Estimated by a model fitted to DFT

At the ML-HSE06 level, substitutional Ba on the Zr sublattice paired with La replacing a Zr atom in monoclinic ZrO2 shows a charge-neutral pair binding energy of 0.63 eV. According to ML-HSE06, a complex of W replacing a Hf atom and a Cu interstitial in HfO2 [Pca21] (remark: shallow levels aren't counted) has a +4/+3 thermodynamic level below the CBM of 4.32 eV. At the surrogate r2SCAN level, Sn_C–V_C pair carrying total charge -2 in 4H-SiC shows a migration barrier of 4.39 eV. According to estimated HSE06, interstitial F atoms [+1] in WSe2 (bulk 2H) has a hopping barrier for long-range diffusion of 1.85 eV. At the ML-estimated HSE06 level, C_As bound to a nearest-neighbour As vacancy, q = +2 in GaAs [F-43m] (zinc-blende) shows a rate-limiting migration barrier of 2.22 eV. According to ML-predicted HSE06, C at a site normally held by O in the first coordination shell of a single N interstitial in bixbyite In2O3 has a E_B (neutral) of 3.14 eV. At the ML-predicted HSE06 level, an O interstitial beside Sc on the Si site in α-quartz SiO2 shows a binding energy (positive if they attract) (Sc_Si(-1) + O_i(-2) → Sc_Si–O_i(-3)) of -0.97 eV. At the surrogate HSE06 level, Hf occupying one Sc site and Sb occupying one Sc site side by side in C-type Sc2O3 shows a pair binding energy (Hf_Sc(-1) + Sb_Sc(-2) → Hf_Sc–Sb_Sc(-3)) of 0.34 eV. At the surrogate HSE06 level, Sc on Al's site next to interstitial Fe in wurtzite AlN (remark: shallow levels aren't counted) shows a thermodynamic +3/+2 level above the valence band of 0.23 eV. According to ML-HSE06, Sc on Hf's site next to a vacancy of Hf in Hf0.5Zr0.5O2 in hafnia's polar orthorhombic form, with Hf and Zr in alternate (001) planes (remark: shallow levels aren't counted) has a thermodynamic charge transition level (0/-1) from the valence band of 1.14 eV. According to ML-estimated HSE06, substitutional Sn on the Si sublattice beside Nb in place of one Zr atom in ZrSiO4 [I41/amd] has a reaction energy gain for Nb_Zr(-1) + Sn_Si(-1) → Nb_Zr–Sn_Si(-2) of 0.47 eV. According to ML-predicted HSE06, the nearest-neighbour pair of one C atom in place of a host N atom and substitutional B on the Si site in β-Si3N4 (remark: shallow levels aren't counted) has a transition level above valence band (+2/+1) of 0.11 eV. At the surrogate HSE06 level, the first-neighbour pair formed by the Cu_Ga substitutional defect and Hf at a site normally held by Ga in β-Ga2O3 [C2/m] (remark: shallow levels aren't counted) shows a depth of the 0/-1 level below the CBM of 1.8 eV. At the estimated HSE06 level, the nearest-neighbour configuration of interstitial Na and an extra Na atom between lattice sites in zinc-blende InP [F-43m] shows a defect-pair binding energy for Na_i(+1) + Na_i(+1) → Na_i–Na_i(+2) of -0.31 eV. At the ML-HSE06 level, the P-on-Ge substitution in the first coordination shell of substitutional Se on the Ge site in zinc-blende SiGe (an ordered alloy) shows a neutral complex dissociation energy of 0.37 eV. At the ML-estimated HSE06 level, substitutional Pd on the C site in the first coordination shell of a single O atom replacing C in diamond (C) (remark: shallow levels aren't counted) shows a E(0/-1) − E_VBM of 3.11 eV.